Within ML-r²SCAN, CoCe2S4 in Fdd2 is found to have a volume magnetization μ0M of 0.150 T.
orthorhombic Al2Cu3SiO8 in Pnc2 was studied in ML-r²SCAN, where its VB1–VB2 splitting equals 0.003 eV.
Within ML-HSE06, CaIn2Te4 in I422 is found to have a predicted lowest direct bandgap including spin-orbit interaction of 1.53 eV.
A neutral Y vacancy in YCoGa3Ge in I4mm (Y-rich) was studied in ML-r²SCAN, where its E_f (unrelaxed) equals 3.91 eV.